- tetragonal La2V2Si3O12 (I41/acd, #142): ML-r2SCAN+U+rVV10 bulk modulus 159 GPa
- HoRhGa (P-62m): ML-r2SCAN bulk modulus 121 GPa
- orthorhombic K3Dy11Lu5S20 (Ibam, #72): ML-r2SCAN bulk modulus 71 GPa
- rhombohedral Ca4MgGaIn2 (R-3m, #166): ML-r2SCAN bulk modulus 35.8 GPa
- CrRh6Al5 (P3112): ML-r2SCAN bulk modulus 210 GPa
- tetragonal Hf2ZrNb21Ge6 (I4mm, #107): ML-r2SCAN bulk modulus 168 GPa
- Ir4Bi3Y2S3 (R3): ML-r2SCAN+rVV10 bulk modulus 117 GPa
- SrMg5Ge3 (Cmcm): ML-r2SCAN bulk modulus 48.6 GPa
- tetragonal Na2FeH4 (I4/mmm, #139): ML-PBEsol bulk modulus 43.1 GPa
- monoclinic ZrSi3GePb (Cc, #9): ML-r2SCAN bulk modulus 84 GPa
- Lu3AsSe (C2/c): ML-r2SCAN+rVV10 bulk modulus 77 GPa
- monoclinic Cs2RuIr7Te16 (Pm, #6): ML-r2SCAN+rVV10 bulk modulus 57 GPa
- hexagonal Zr6Ni20P13 (P-6, #174): ML-r2SCAN bulk modulus 201 GPa
- monoclinic Sr24V7Ag6N (C2/m, #12): ML-r2SCAN bulk modulus 20.5 GPa
- monoclinic Hf11Ni4O23 (Cm, #8): ML-r2SCAN+U bulk modulus 184 GPa
- Sr2Ac4O5S3 (R-3m): ML-r2SCAN bulk modulus 82 GPa